a Ni3N(0001)/TlCl(100) Schottky contact was studied in ML-r2SCAN+rVV10 with HSE06 band edges (remark: this method failed a lab check), where its electron barrier equals 0.65 eV.
P6/mmm YCu5(10-10) on Fm-3m Rb2S(111) was studied in ML-r2SCAN+rVV10 with HSE06 band edges (remark: this method failed a lab check), where its electron barrier equals 0.33 eV.